1. R-3m NaHF2(01-12) on C2/m CoGe(110): ML-r²SCAN+rVV10 (remark: this method failed a lab check) work of separation 0.4 J/m²
2. CdP2(100) deposited on Ge(100), lattice match 2: ML-r²SCAN+rVV10 (remark: this method failed a lab check) work of separation 1.0 J/m²
3. PtSi(100) deposited on RbDyS2(0001), lattice match 2: ML-r²SCAN+rVV10 (remark: this method failed a lab check) work of separation 0.4 J/m²
4. Ca4P2O(110) deposited on Sr3V2O8(0001), lattice match 2: ML-r²SCAN+rVV10 (remark: this method failed a lab check) work of separation 1.2 J/m²
5. ZnSiN2(120) deposited on Sr3V2O8(0001): ML-r²SCAN+rVV10 (remark: this method failed a lab check) work of separation 1.5 J/m²
6. TbMg(111) deposited on Cu3VS4(110): ML-r²SCAN+rVV10 (remark: this method failed a lab check) work of separation 2.6 J/m²
7. Pnma Ni2Si(100) on P21 HfZrO4(001) [ferroelectric hafnia (100)]: ML-r²SCAN+rVV10 (remark: this method failed a lab check) work of separation 1.7 J/m²
8. CoAl(100) deposited on NaN3(01-12): ML-r²SCAN+rVV10 (remark: this method failed a lab check) work of separation 1.4 J/m²
9. RbI(100) deposited on SnO2(100): ML-r²SCAN+rVV10 (remark: this method failed a lab check) work of separation 0.4 J/m²
10. As2Se3(010) deposited on Ba2NF(0001): ML-r²SCAN+rVV10 (remark: this method failed a lab check) work of separation 0.7 J/m²
11. ZrH2(101) deposited on HfS2(0001): ML-r²SCAN+rVV10 (remark: this method failed a lab check) work of separation 0.9 J/m²
12. TbHg(110) deposited on ZnO2H2(001): ML-r²SCAN+rVV10 (remark: this method failed a lab check) work of separation 2.1 J/m²
13. ErSb(100) deposited on PdS(100): ML-r²SCAN+rVV10 (remark: this method failed a lab check) work of separation 1.4 J/m²
14. KBr(100) deposited on Ta(110), lattice match 4: ML-r²SCAN+rVV10 (remark: this method failed a lab check) work of separation 0.6 J/m²
15. rock-salt NbN(100) deposited on Ta3B2(110): ML-r²SCAN+rVV10 (remark: this method failed a lab check) work of separation 3.8 J/m²
16. Fd-3m LaNi2(110) on I-42d CuGaSe2(110): ML-r²SCAN+rVV10 (remark: this method failed a lab check) work of separation 2.1 J/m²
17. P-3m1 Sb2Te(0001) on I4/mcm W2B(101), fit 2: ML-r²SCAN+rVV10 (remark: this method failed a lab check) work of separation 2.4 J/m²
18. Pd(100) deposited on Sb2Se3(101), lattice match 2: ML-r²SCAN+rVV10 (remark: this method failed a lab check) work of separation 2.3 J/m²
19. AlGaN2(100) [wurtzite (11-20)] deposited on ScPdSb(110): ML-r²SCAN+rVV10 (remark: this method failed a lab check) work of separation 1.6 J/m²
20. MoP(10-10) deposited on GaAs(110): ML-r²SCAN+rVV10 (remark: this method failed a lab check) work of separation 1.0 J/m²
21. Ti3O(0001) deposited on CuGaSe2(101): ML-r²SCAN+rVV10 (remark: this method failed a lab check) work of separation 2.8 J/m²
22. Zr2Ni(110) deposited on InP(100), lattice match 2: ML-r²SCAN+rVV10 (remark: this method failed a lab check) work of separation 3.6 J/m²
23. ThO2(110) deposited on PdS2(001): ML-r²SCAN+rVV10 (remark: this method failed a lab check) work of separation 0.6 J/m²
24. Cu6Sn5(100) deposited on ZnF2(100): ML-r²SCAN+rVV10 (remark: this method failed a lab check) work of separation 0.5 J/m²